Machine-learning estimates for possibly hypothetical materials

MgCl2·H2O (space group Pnma) by ML-r²SCAN+rVV10 → elastic stiffness C13 15 GPa
CaGa2Rh2O7 (space group P-1) by ML-DFT-r2SCAN → polaron binding energy E_pol (electron) 125 meV
Ti-Cu-Pt compound Ti5CuPt4 (space group R3) by ML-DFT-r2SCAN → bandwidth of hyperbolic dispersion 0.000 eV
ordered Ba0.375Sr0.125Ca0.5Te (space group P6_3/mmc) by ML-r²SCAN+rVV10 → elastic modulus 54 GPa
C11H10N2O6 (space group P-1) by ML-r²SCAN+rVV10 → density 1.64 g cm⁻³
Mn6V4Si3O14 (space group P-1) by ML-r²SCAN+U → ZPVE 71.5 meV per atom
Ba2AuSi2 (barium gold silicide) (space group P4/mbm) by ML-DFT-r2SCAN → largest intraband plasma frequency 2.88 eV
C13H14N6O6 (space group R3) by ML-r²SCAN+rVV10 with independent particles and HSE06's gap → Abbe's number 27.4
Cs6MnSe4 (cesium manganese selenide) (space group P6_3mc), 300 K by ML-r²SCAN+rVV10 → anharmonic linewidth/frequency (heat-capacity-weighted, %) 3.86
Hf7Pt8Sn4Sb4 (space group I-4m2) by ML-r²SCAN+rVV10 → m*_DOS,h 1.90 mₑ
TaV8GeSb4 (space group C2/m) by ML-DFT-r2SCAN → mean-field transition temperature T_MF 918 K
W-Cr-Al compound W6Cr5Al (space group Immm) by ML-DFT-r2SCAN → normalized volume derivative of the magnetic moment, (V/M)(dM/dV) 8.57